Estimates, from a fitted model

For each compound: ML-estimated thermal expansion coefficient α [10⁻⁶ K⁻¹]; ML-estimated melting temperature [K]
Fe0.75Rh1.25: 10, 1781
AgSn4: 21, 523
V2AlB: 9, 2012
SiC4N4O4: 16, 480
SmZn13: 20, 1062
Y2.92Ca0.08GaS6: 11, 1616
Co1.8Cu0.2Si: 11, 1477
Gd3ScO6 (Cmc2_1): 9, 2487
Ho2CdO4: 7.8, 2151
Sr8Ga8.91Si37.09: 10, 1100
Ho3Al19Se10: 14, 1285
NiB2: 9, 1679
Zn2SiGe2Se2O14: 8, 1083
Gd2Fe4Si4O15: 7.7, 1624
ZrH1.9Cl0.1: 10, 1471
Cd3(VO4)2 (P2_1/c): 10, 1397
SrCo2O4: 9, 1757
Hg2C2SN2: 24, 464
CsTi2BiO6 (Pm-3m): 9, 1444
SbF5 (C2/m): 26, 379
Al4CeO8F: 6.0, 1920
V8O: 8, 1926
Bi2Si2O7: 8, 1301